Calculated results with some random noise added

According to approximate HSE06 hybrid DFT, the Mg–vacancy complex (Mg_Al–V_N) in wurtzite AlN has an E_bind (neutral pair from neutral constituents, energy released on pairing) of 4.7 eV. According to approximate HSE06 hybrid DFT, Na on Ca's site next to interstitial F in CaF2 in Fm-3m has an E_bind (Na_Ca¹⁻ + Fᵢ⁰ → (Na_Ca–Fᵢ)¹⁻, energy released on pairing) of 0.09 eV. At the approximate HSE06 hybrid DFT level, Sc on Hf's site next to Sr on Hf's site in HfO2 in Pca21 shows an E_bind (E_F = E_v + E_g/2, energy released on pairing) of -0.37 eV. According to approximate HSE06 hybrid DFT, B on Si's site next to vanadium (V, which isn't a vacancy) on Si's site in 4H-SiC in P63mc has an E_bind (E_F = E_v + E_g/2, energy released on pairing) of 0.24 eV. According to approximate HSE06 hybrid DFT, the Al–Zr complex (Al_La–Zr_La) in A-La₂O₃ has an E_bind (E_F = E_v + E_g/2, energy released on pairing) of 0.28 eV. According to approximate HSE06 hybrid DFT, C on Si's site next to Zn on Si's site in diamond cubic Si in Fd-3m has an E_bind (C_Si⁰ + Zn_Si¹⁻ → (C_Si–Zn_Si)¹⁻, energy released on pairing) of 0.75 eV. At the approximate HSE06 hybrid DFT level, the Be–F complex (Be_Ga–F_O) in beta-Ga₂O₃ in C2/m shows an E_bind (Fermi level at the host's own trapped hole's level, energy released on pairing) of 0.23 eV. According to approximate HSE06 hybrid DFT, the Ga–Na complex (Ga_Sn–Na_Sn) in α-OSn has an E_bind (Ga_Sn¹⁻ + Na_Sn¹⁻ → (Ga_Sn–Na_Sn)²⁻, energy released on pairing) of 0.27 eV.